Neither calculated nor measured, every value below is a machine-learned model's estimate of what the named method would find. Some random noise has been added.

According to surrogate DFT-r2SCAN, the segregation energy per dopant atom for a single Ag interstitial placed at the YPt2-on-Si(110) interface (remark: an idealized interface) equals -1.14 eV.
The surrogate DFT-r2SCAN functional places the segregation energy for Ta at an interstitial site located at the Si(001)/Ni2In3 (relaxed from COD 1538148) boundary (remark: an idealized interface) at -1.7 eV.
Surrogate DFT-r2SCAN best-site segregation energy for a single S atom replacing Si at the GdSi/SiGe(110) interface (remark: an idealized interface): -4.94 eV.
The surrogate r²SCAN+rVV10 result for the relaxed work of separation (cost per unit area of detaching the film, with the impurity on the more favourable face) of the Cd(0001)/SnO(001) junction incorporating O impurities at 5.2e14 cm⁻² (remark: this method failed a lab check: a work of adhesion's change between two substrates) is 0.7 J/m2.
